Machine-learning estimates, not calculations

Formula; Space group; Case; Functional; Remark; Result
α-Al2O3; R-3c; substitutional Ga on the Al site with N occupying one O site as its nearest neighbour; ML-HSE06; shallow levels aren't counted; position of the +4/+3 level above the VBM 0.11 eV
monoclinic HfO2; -; Re on Hf's site next to Te on O's site; ML-HSE06; shallow levels aren't counted; transition level above valence band (-2/-3) 5.54 eV
Hf0.5Zr0.5O2 in hafnia's polar orthorhombic form, with Hf and Zr in alternate (001) planes; -; Na on Hf's site next to a vacancy of Hf; ML-estimated HSE06; -; Fermi-level-dependent binding energy at the conduction band's bottom -1.3 eV
3C-SiC; -; substitutional Ru on the Si sublattice diffusing with a Si vacancy in charge state -2; ML-predicted r2SCAN; -; activation energy for migration 4.09 eV
α-quartz SiO2; -; first-neighbour pair formed by the As-on-Si substitution and Lu on the Si sublattice; estimated HSE06; -; binding energy with the Fermi level at the valence band's top -0.03 eV
diamond cubic Si; Fd-3m; nearest-neighbour pair of P substituting for Si and Ag substituting for Si; ML-HSE06; -; complex binding energy with E_F at the conduction band's bottom 1.43 eV
monoclinic ZrO2; P21/c; Ba_Zr-W_Zr complex; ML-HSE06; -; binding energy of the complex formed via Ba_Zr(-2) + W_Zr(0) → Ba_Zr–W_Zr(-2) 0.2 eV
wurtzite GaN; -; Hf_Ga-V_N complex; ML-estimated HSE06; -; binding energy (positive if they attract) (Hf_Ga(+1) + v_N(-1) → Hf_Ga–v_N(0)) 1.16 eV
wurtzite AlN; -; Fe on Al's site next to Li on Al's site; estimated HSE06; shallow levels aren't counted; transition level above valence band (0/-1) 1.14 eV
GaAs; F-43m; interstitially diffusing W, q = +3, zinc-blende; ML-HSE06; -; kinetic barrier to long-range diffusion 1.76 eV